Neural-network predictions for real and hypothetical materials

* CuSe₄Tl₂V [Fddd], single Tl ↔ Cu site swap, charge: 0: ML-r²SCAN+rVV10 total energy change on exchanging the positions of two nearby atoms 1.64 eV
* Mg3BeGeS5 [P3121], Be and Mg on each other's sites, charge: 0: ML-DFT-r2SCAN total energy change on exchanging the positions of two nearby atoms 0.01 eV
* Ir₆Pd₄Rh₂Zn₃ [P2/m], single Zn ↔ Rh site swap, charge: 0: ML-DFT-r2SCAN total energy change on exchanging the positions of two nearby atoms -0.12 eV
* GaGeZr₆ [P4/mmm], single Ga ↔ Ge site swap, charge: 0: ML-DFT-r2SCAN total energy change on exchanging the positions of two nearby atoms 0.11 eV
* Au₃NaSn₄ [P6₃mc], single Au ↔ Sn site swap, charge: 0: ML-DFT-r2SCAN total energy change on exchanging the positions of two nearby atoms 0.65 eV
* Zr5ZnGe3 [P63/mcm], Ge and Zr on each other's sites, charge: 0: ML-DFT-r2SCAN total energy change on exchanging the positions of two nearby atoms 3.61 eV
* Co₃In₄Si₈V₉ [R3], single V ↔ Si site swap, charge: 0: ML-DFT-r2SCAN total energy change on exchanging the positions of two nearby atoms 1.56 eV
* ScNbSi3Pt4W2 [P1], W and Nb on each other's sites, charge: 0: ML-DFT-r2SCAN total energy change on exchanging the positions of two nearby atoms -0.06 eV
* SrC₂ (strontium acetylide) [C2/c], single C ↔ Sr site swap, charge: 0: ML-DFT-r2SCAN total energy change on exchanging the positions of two nearby atoms 7.00 eV
* P₂PbZn [I-42d], single Pb ↔ Zn site swap, charge: 0: ML-DFT-r2SCAN total energy change on exchanging the positions of two nearby atoms 1.01 eV
* V5Pd3B [P63/mcm], B and Pd on each other's sites, charge: 0: ML-DFT-r2SCAN total energy change on exchanging the positions of two nearby atoms 1.89 eV
* As₄BeGe₂Mg [I-4], single Be ↔ Ge site swap, charge: 0: ML-DFT-r2SCAN total energy change on exchanging the positions of two nearby atoms 0.68 eV
* Be₂₁Cu₃Hf₂ [R3m], single Be ↔ Hf site swap, charge: 0: ML-DFT-r2SCAN total energy change on exchanging the positions of two nearby atoms 2.92 eV
* B₆Co₂₀Th₃ [Fm-3m], single Co ↔ Th site swap, charge: 0: ML-DFT-r2SCAN total energy change on exchanging the positions of two nearby atoms 1.88 eV
* Be₉P₂S₁₂Se₄Zn₃ [P-1], single Be ↔ Zn site swap, charge: 0: ML-r²SCAN+rVV10 total energy change on exchanging the positions of two nearby atoms -0.14 eV
* Cu2HgCaTe4 [I-42m], Cu and Hg on each other's sites, charge: 0: ML-r²SCAN+rVV10 total energy change on exchanging the positions of two nearby atoms 0.01 eV